V2PtGe [P63/mmc] was studied in ML-r²SCAN, where its interband imaginary permittivity ε″ at 0.5 eV equals 50.
I-42d CuAlS2(101) contacted by P-62m TaN(10-10) was studied in ML-r²SCAN+rVV10 with HSE06 band edges (remark: this method failed a lab check), where its Schottky barrier height for holes equals 1.60 eV.
Within ML-r²SCAN, Ta3Sn4 [I4/mmm] is found to have a D(EF) of 0.499 per eV per atom.
Pm-3m MgAu(110) on Pm-3m CuAu3(110) was studied in ML-r²SCAN+rVV10, where its ΔΦ (film relative to the substrate) equals -0.75 eV.
Within ML-r²SCAN, Ni2Ru3Au [No. 123] is found to have a N(EF) with SOC of 0.90 per eV per atom.
Within ML-r²SCAN+rVV10, Ag2AuAsSb4 [No. 10] is found to have an average imaginary part of the interband relative permittivity (800–2500 nm) of 53.2.
CdIn2Se2Te2 [No. 66] was studied in ML-r²SCAN+rVV10, where its energy separation to the next conduction band equals 0.67 eV.
Im-3m Nb(110)/F-43m CdSe(110) was studied in ML-r²SCAN+rVV10, where its closest atomic contact across the interface equals 2.61 angstrom.
Within ML-r²SCAN, Ba2Sc2Sn [No. 12] is found to have a magnetic moment per atom of 0.004 Bohr magnetons per atom.
NbNi2Cu [No. 139] was studied in ML-r²SCAN, where its compressional wave velocity equals 5.79 km s⁻¹.
CuAl2Sn2P5 [No. 9] (at 300 K) was studied in ML-r²SCAN+rVV10, where its constant-volume heat capacity equals 1.68 MJ/(m³ K).
Na2Cr2S7 [No. 2] was studied in ML-r²SCAN, where its vibrational contribution to the free energy at 1000 K equals -354 meV per atom.